These calculated values have been blurred a little, so none is exact.

The table lists the approximate HSE06 segregation energy relative to bulk silicon for interstitial H at the Si0.5Ge0.5/Si(001) interface (1.69·10¹⁴ at./cm²) (remark: the alloy is an ordered stand-in) as 0.0 eV.
The segregation energy relative to bulk silicon for interstitial H at the Si0.75Ge0.25/Si(001) interface (1.69·10¹⁴ at./cm²) (remark: the alloy is an ordered stand-in), according to approximate r²SCAN, is about -0.1 eV.
The segregation energy relative to bulk silicon for Na_i at the Ge/Si(110) heterointerface (0.8·10¹⁴ at./cm²), according to approximate r²SCAN, is about -0.36 eV.
The approximate r²SCAN functional places the segregation energy from bulk GaAs for Cd_Al or Cd_Ga at the Al0.5Ga0.5As/GaAs(001) interface (0.78·10¹⁴ at./cm²) at 0.02 eV.
The value we adopt for the approximate r²SCAN segregation energy from bulk In0.5Ga0.5P of substitutional Zn on the Al, Ga or In site at the In0.5Al0.5P/In0.5Ga0.5P(001) heterointerface (1.55·10¹⁴ at./cm²) is -0.01 eV.
The approximate r²SCAN value of the segregation energy from bulk In0.5Ga0.5P for Te_P at the In0.5Al0.5P/In0.5Ga0.5P(001) interface (0.78·10¹⁴ at./cm²) is about 0.14 eV.
Our approximate r²SCAN estimate of the segregation energy relative to bulk silicon for Si0.75Ge0.25 on (110) Si with Bi substitution for either Ge or Si at the interface (1.19·10¹⁴ at./cm²) (remark: the alloy is an ordered stand-in) is -0.03 eV.
We consider Cl_i at the Ge/Si(111) heterointerface (1.95·10¹⁴ at./cm²) (remark: another sort of site lies lower), for which the approximate HSE06 segregation energy relative to bulk silicon is -0.25 eV.
